A fitted model's guesses for known or invented materials (not simulated directly)

1. Y12Ti4As9N4 in P-43m: ML-r2SCAN meta-GGA daylight transmittance of a 10 nm film 46 %
2. La₂PdIr₂ in Immm, orthorhombic: ML-r2SCAN meta-GGA daylight transmittance of a 10 nm film 22 %
3. DyFe3NiSb2Pd5 in P3m1: ML-r2SCAN meta-GGA daylight transmittance of a 10 nm film 25 %
4. BaCaBi in I4/mmm, tetragonal: ML-r2SCAN+rVV10 daylight transmittance of a 10 nm film 42 %
5. LaIrGa₂ in Cmmm, orthorhombic: ML-r2SCAN meta-GGA daylight transmittance of a 10 nm film 33 %
6. BaAgPb₂S₄ in Cmcm, orthorhombic: ML-r2SCAN+rVV10 daylight transmittance of a 10 nm film 60 %
7. Zr₃TaMnSi₈Rh₃ in Cmcm, orthorhombic: ML-r2SCAN meta-GGA daylight transmittance of a 10 nm film 22 %
8. Sc₅Mg₂AlRu₂ in P4/mbm, tetragonal: ML-r2SCAN meta-GGA daylight transmittance of a 10 nm film 26 %
9. Hf3RuAl3As2 in P-62m: ML-r2SCAN meta-GGA daylight transmittance of a 10 nm film 22 %
10. Mg₃Pd₂Cu in P4/mmm, tetragonal: ML-r2SCAN meta-GGA daylight transmittance of a 10 nm film 40 %
11. HfSc7In4Sb4 in Pnma: ML-r2SCAN+rVV10 daylight transmittance of a 10 nm film 26 %
12. V₂Fe₂Ni₂IrPt in P4₂/mnm, tetragonal: ML-r2SCAN meta-GGA daylight transmittance of a 10 nm film 11 %
13. SrIrAu₂Ga₂ in P3̄m1, trigonal: ML-r2SCAN meta-GGA daylight transmittance of a 10 nm film 30 %
14. Sc₃NbSe₂ in C2/m, monoclinic: ML-r2SCAN meta-GGA daylight transmittance of a 10 nm film 33 %
15. YMg2Pd in P42/mnm: ML-r2SCAN meta-GGA daylight transmittance of a 10 nm film 34 %
16. BaCa₂Al₉ in R3̄m, rhombohedral: ML-r2SCAN meta-GGA daylight transmittance of a 10 nm film 19 %
17. RhAs in Fm3̄m, cubic: ML-r2SCAN+rVV10 daylight transmittance of a 10 nm film 22 %
18. ScIn3Ga2 in P6/mmm: ML-r2SCAN meta-GGA daylight transmittance of a 10 nm film 14 %
19. Zr₄TlGeC₂ in P6̄m2, hexagonal: ML-r2SCAN meta-GGA daylight transmittance of a 10 nm film 27 %
20. Sc₃Zr₂In in Pmc2₁, orthorhombic: ML-r2SCAN meta-GGA daylight transmittance of a 10 nm film 25 %
21. Y₂P₂Ge in Cmcm, orthorhombic: ML-r2SCAN meta-GGA daylight transmittance of a 10 nm film 36 %
22. CaY₂Mn₃ in P4/mmm, tetragonal: ML-r2SCAN meta-GGA daylight transmittance of a 10 nm film 39 %
23. SrLaIn₄ in P4₁22, tetragonal: ML-r2SCAN meta-GGA daylight transmittance of a 10 nm film 21 %
24. Mg₁₈Sc₂TiAl₉Zn₉ in Amm2, orthorhombic: ML-r2SCAN meta-GGA daylight transmittance of a 10 nm film 14 %